Estimated by a model fitted to DFT

film of Ag<sub>2</sub>ZnSiS<sub>4</sub>(010) on monoclinic ZrO<sub>2</sub>(111)
functional: ML-estimated r2SCAN+rVV10
interfacial work of separation: 0.78 J m-2

film of LaCu<sub>2</sub>(10-11) on TbTe(100)
functional: ML-estimated r2SCAN+rVV10
interfacial work of separation: 1.29 J m-2

Pm-3m BaNbO3(100) on F-43m BAs(100)
functional: ML-estimated r2SCAN+rVV10
remark: this method failed a lab check: work of separation
interfacial work of separation: 2.01 J m-2

P63/mmc AuSn(10-10) on P4/mbm Hf3Ge2(100)
functional: ML-estimated r2SCAN+rVV10
interfacial work of separation: 2.59 J m-2

Al-terminated LiAlO<sub>2</sub>(101) with a Zn(0001) overlayer
functional: ML-estimated r2SCAN+rVV10
remark: this method failed a lab check: a work of adhesion's change between two substrates
interfacial work of separation: 0.79 J m-2

film of MnPt(110) on Ta(110)
functional: ML-estimated r2SCAN+rVV10
interfacial work of separation: 4.71 J m-2

film of HfSe<sub>3</sub>(001) on BaTe(100)
functional: ML-estimated r2SCAN+rVV10
interfacial work of separation: 0.32 J m-2

film of LaSn<sub>3</sub>(111) on SrTe(100)
functional: ML-estimated r2SCAN+rVV10
remark: this method failed a lab check: work of separation
interfacial work of separation: 0.52 J m-2

Pbam Ru5Si3(010) on Pm-3n V3Sn(100)
functional: ML-estimated r2SCAN+rVV10
interfacial work of separation: 4.24 J m-2

MoB<sub>2</sub>(01−12) with a Ti(0001) overlayer
functional: ML-estimated r2SCAN+rVV10
remark: this method has passed no lab check, and failed one on pairs that react
interfacial work of separation: 5.95 J m-2

film of ZnGeP<sub>2</sub>(110) on NaMgF<sub>3</sub>(001)
functional: ML-estimated r2SCAN+rVV10
interfacial work of separation: 0.68 J m-2

P63/mcm Sc5Ge3(10-11) on R-3m Bi2Te3(0001)
functional: ML-estimated r2SCAN+rVV10
remark: this method failed a lab check: work of separation
interfacial work of separation: 1.52 J m-2

film of Ir<sub>3</sub>Ge<sub>7</sub>(110) on ZnSnAs<sub>2</sub>(110)
functional: ML-estimated r2SCAN+rVV10
remark: this method failed a lab check: work of separation
interfacial work of separation: 1.79 J m-2

film of Cr<sub>3</sub>C<sub>2</sub>(100) on In(101)
functional: ML-estimated r2SCAN+rVV10
interfacial work of separation: 2.63 J m-2

film of Ti<sub>3</sub>Se<sub>4</sub>(10-10) on AgBr(111)
functional: ML-estimated r2SCAN+rVV10
remark: this method failed a lab check: work of separation
interfacial work of separation: 1.06 J m-2

SnO<sub>2</sub>(101) with a Ta(110) overlayer
functional: ML-estimated r2SCAN+rVV10
remark: this method failed a lab check: a work of adhesion's change between two substrates
interfacial work of separation: 5.03 J m-2

film of Ni<sub>3</sub>P(110) on VTc(111)
functional: ML-estimated r2SCAN+rVV10
interfacial work of separation: 4 J m-2

film of Nb(111) on CuAl<sub>2</sub>(110)
functional: ML-estimated r2SCAN+rVV10
interfacial work of separation: 4.35 J m-2

film of Os(0001) on Sr<sub>3</sub>P<sub>2</sub>O<sub>8</sub>(01-12)
functional: ML-estimated r2SCAN+rVV10
remark: this method failed a lab check: work of separation
interfacial work of separation: 0.93 J m-2

film of Y<sub>3</sub>Al<sub>5</sub>O<sub>12</sub>(100) on CaCl<sub>2</sub>(010)
functional: ML-estimated r2SCAN+rVV10
interfacial work of separation: 0.71 J m-2

Im-3m Fe(100) on P63mc MgTe(10-10)
functional: ML-estimated r2SCAN+rVV10
remark: this method failed a lab check: work of separation
interfacial work of separation: 1.19 J m-2

film of rock-salt NbN(100) on ZrB<sub>2</sub>(10-11)
functional: ML-estimated r2SCAN+rVV10
interfacial work of separation: 2.64 J m-2

film of YNi<sub>2</sub>(100) on CsPbF<sub>3</sub>(110)
functional: ML-estimated r2SCAN+rVV10
remark: this method failed a lab check: work of separation
interfacial work of separation: 1.12 J m-2

film of PbTe(111) on In<sub>6</sub>WO<sub>12</sub>(0001)
functional: ML-estimated r2SCAN+rVV10
interfacial work of separation: 0.46 J m-2